Estimated by a model fitted to DFT

Calculations on the Ga_S-Mg_Mo complex in bulk 2H-MoS2 with ML-estimated HSE06 (remark: shallow levels aren't counted) yield a +1/-1 thermodynamic level (from VBM) of 0.41 eV.